Estimates for ideal, clean interfaces

ML-estimated r2SCAN+rVV10 run on Pd13Te3(100)/BaPd(010) interface finished: work of separation (WoS) = 2.09 J/m^2
ML-estimated r2SCAN+rVV10 run on Cu3Sn(001)/NdSe2(100) interface (remark: this method failed a lab check: work of separation) finished: work of separation (WoS) = 0.75 J/m^2